Surrogate-model predictions

{"formula": "rock-salt MgO", "case": "nearest-neighbor pair of a Cu_i interstitial and silver on the magnesium site", "xc": "ML-HSE06", "neutral complex dissociation energy [eV]": 4.49}
{"formula": "zincite (ZnO)", "case": "Li_Zn-Zn_i pair", "xc": "ML-HSE06", "binding energy with the Fermi level at the conduction band's bottom [eV]": 2.31}
{"formula": "monoclinic HfO2", "case": "Al substituting for Hf adjacent to an extra K atom between lattice sites", "xc": "ML-estimated HSE06", "association energy for Al_Hf(0) + K_i(+1) → Al_Hf–K_i(+1) [eV]": 0.84}
{"formula": "wurtzite GaN", "sg": "P63mc", "case": "fluorine at a nitrogen site paired with titanium in place of one gallium atom", "xc": "surrogate HSE06", "binding energy for F_N(+2) + Ti_Ga(0) → F_N–Ti_Ga(+2) [eV]": 0.3}
{"formula": "rhombohedral LaAlO3", "case": "one Mo atom in place of a host La atom in the first coordination shell of B occupying one La site", "xc": "surrogate HSE06", "energy lowering upon pairing, B_La(0) + Mo_La(+2) → B_La–Mo_La(+2) [eV]": 0.76}
{"formula": "fluorite CeO2", "case": "extra, interstitial Cu atom beside O replacing a Ce atom", "xc": "surrogate HSE06", "pair binding energy (O_Ce(-4) + Cu_i(+1) → O_Ce–Cu_i(-3)) [eV]": 2.28}
{"formula": "cuprite Cu2O", "case": "Zr atom occupying a Cu site paired with a vacancy on the O site", "xc": "ML-estimated HSE06", "pair binding energy at total charge +1 [eV]": 0.07}
{"formula": "corundum (Al2O3)", "case": "first-neighbour pair formed by Si occupying one Al site and substitutional Fe on the Al site", "xc": "ML-HSE06", "binding energy in the neutral charge state [eV]": 4.03}
{"formula": "tetragonal GeO2", "case": "nearest-neighbour pair of Si at a site normally held by Ge and the Zn_Ge substitutional defect", "xc": "estimated HSE06", "binding energy of the neutral pair [eV]": 0.33}
{"formula": "bulk hexagonal BN", "case": "Ga_B-Ga_B pair", "xc": "estimated HSE06", "binding energy (positive if they attract) (Ga_B(0) + Ga_B(0) + h⁺ → Ga_B–Ga_B(+1)) [eV]": 0.05}
{"formula": "low quartz (SiO2)", "case": "complex of B replacing a Si atom and a Na atom occupying a Si site", "xc": "surrogate HSE06", "binding energy of the complex formed via B_Si(0) + Na_Si(0) → B_Si–Na_Si(0) [eV]": 2.49}
{"formula": "zinc-blende SiGe", "case": "extra, interstitial O atom beside an extra, interstitial C atom, an ordered alloy", "xc": "ML-predicted HSE06", "binding energy evaluated at mid-gap [eV]": 1.13}
{"formula": "zinc-blende AlAs", "case": "F in place of one As atom paired with a Ge atom occupying an Al site", "xc": "estimated HSE06", "binding energy of the pair in charge state -1 [eV]": 1.64}
{"formula": "rutile SnO2", "case": "Sb_Sn substitutional defect and Ba substituting for Sn on neighbouring sites", "xc": "ML-HSE06", "neutral binding energy [eV]": 2.52}
{"formula": "Hf0.5Zr0.5O2 in hafnia's polar orthorhombic form, with Hf and Zr in alternate (001) planes", "case": "Fe substituting for Hf and one Lu atom in place of a host Hf atom on neighbouring sites", "xc": "ML-HSE06", "binding energy associated with Fe_Hf(+1) + Lu_Hf(0) → Fe_Hf–Lu_Hf(+1) [eV]": 0.35}
{"formula": "germanium", "case": "Hf_Ge-Li_i pair", "xc": "ML-HSE06", "charge-neutral pair binding energy [eV]": 0.14}